# Neural-network predictions (not first-principles results)

amorphous Al0.42Si0.37Ca0.21O1.21N0.25 by ML-r2SCAN+rVV10 (remark: a learned potential made the glass) → density 2.8 g/cc
CaGe3V(10-10) surface [P63/mmc, hexagonal] by an ML model of the study of adsorption in HSE06+D4 (starting from r2SCAN's structures) → ΔE_ads(OH) at the HSE06-D4 level -1.2 eV
B6Fe4O13 [Cm, monoclinic] by ML-r2SCAN+U → CBM effective mass 13 m_0
FrSH [I4/m] by ML-DD-r2SCANH with spin-orbit coupling → predicted band-gap energy 5.4 eV